compound	space group	functional	result
orthorhombic Pt4Ga3In7Cd9Y	Cmcm	ML-r2SCAN	plasma energy in r2SCAN 3.9 eV
tetragonal Pb2Ti4C2O	P4/mmm	ML-r²SCAN, from the Fermi surface	mean plasma frequency 4.1 eV
monoclinic InRh2Mg8	C2/m	ML-r2SCAN	plasma frequency 4.6 eV
cubic Co7K4As6	Im-3m	ML-r2SCAN	plasma frequency 1.5 eV
monoclinic InPd2Ba2	C2/c	ML-r2SCAN	plasma frequency 2.1 eV
Sc2CuSi3	Fmmm	ML-r2SCAN	plasma frequency 3.0 eV
orthorhombic UHgRbSe3	Cmcm	ML-r²SCAN+rVV10	plasma frequency 1.1 eV
tetragonal ZnCu3Zr8	P4/mmm	ML-r2SCAN	plasma frequency 3.2 eV
hexagonal AuErGe	P63mc	ML-r2SCAN	plasma frequency 1.3 eV
orthorhombic Rh2MoSi3	Pmc21	ML-r2SCAN	plasma frequency 3.2 eV
tetragonal Mg4Cu5Pd	P4/mmm	ML-r2SCAN	plasma frequency 7.4 eV
tetragonal PdSc2Si	P4/mmm	ML-r²SCAN, from the Fermi surface	mean plasma frequency 4.3 eV
orthorhombic Au8Cu3Zn17Ti3	Cmmm	ML-r2SCAN	plasma frequency 3.4 eV
Ba2La2MgNbO7	P4mm	ML-r2SCAN	plasma frequency 1.8 eV
orthorhombic PdNp	Cmcm	ML-r2SCAN	plasma frequency 3.4 eV
CaPdGa6	P4/mmm	ML-r2SCAN	plasma energy in r2SCAN 5.8 eV